Rough figures, taken from calculations and perturbed at random.

The approximate DFT-r2SCAN data give the segregation energy (from the interior of Si) for Zn_Ge or Zn_Si at the Ge/Si(001) interface (1.69 x 10^14 cm^-2) as about -0.80 eV.
If you need the segregation energy from the bulk for the Al_Si defect coordinated to 2 Ge and 2 Si at site 1 in plane 3 of Si0.5Ge0.5/a-Ti0.50(Si,Ge)0.50 junction sample 2, approximate HSE06 + spin-orbit coupling gives -0.64 eV.
The approximate DFT-HSE06 data give the binding energy (positive if they attract) (between neutral defects) for the Si_Ga-V_Zn associate in InGaZnO4 (#10, alloy in an ordered configuration) (remark: the host may rearrange around v_Zn(0)) as 2.28 eV.
With exchange and correlation described by approximate r2SCAN+rVV10 with HSE06 band edges, the hole barrier from the lower sheet into the upper for the 2D heterostructure BN/WSi2N4 (remark: this method failed a lab check: barrier for holes) is 0.9 eV.
Using approximate DFT-r2SCAN, we find that the unrelaxed work of separation for crystalline Os on amorphous ZrO2 with 2 O/nm² between them (remark: a learned potential made the glass) is 1.97 J/m².
With the approximate DFT-r2SCAN functional, the migration barrier (within the (0 0 1) plane) for Be hopping between interstitial positions in ordered zincblende In0.5Ga0.5As (+2 charge state) works out to 0.59 eV.
